Estimates, from a fitted model

ML-estimated band gap [eV]
Mg3Ta2H44O30, 5.65
Ca0.5Sr0.5GeO3, 4.93
Cr0.58CuAu0.42S2, 0.78
CuFe0.95Mn0.05O2, 1.29
SrCoNb2O7, 2.34
Rb4.75Na0.25Ge3, 0.76
BaScTlS3, 2.07
Bi2S2.7Te0.3, 0.74
Ba3Er2P3.6As0.4S16 (Pbcn), 3.14
Zn0.6Hg0.4Se, 1.00
K4Zn9(BiS3)4, 1.58
Cs0.7Rb0.3CoBr3, 2.87
IrP3As3, 0.61
PbH6Se2O8, 4.41
Sr8.007Si2.043Bi7.949Se12S12, 1.08
Rb2ZrCu2S4, 2.31
LiH2P3O9 (P-1), 7.99
Ba3Sn0.2Bi2.8Se8, 0.88
CdTeNbCl, 0.89
BiH9C2.95Ge0.05, 3.23
Sn0.25Ge0.75S2, 3.10
Al0.9Mn0.1N, 5.06
Mg3As2O8, 5.59
MoAs0.5P1.5O7, 2.02
Sr2Mo0.3S0.7O4, 3.01
ordered Cd2Si0.5Ge0.5S4, 2.86
BaGa6TeS9, 3.07
Mg0.5Ca0.5F2, 11.36
La3Ca2Sb3O13.96Se0.04, 4.29
Al5Se6, 2.57
Nb2AuPTe10, 0.53
SrK2SiSe4, 3.26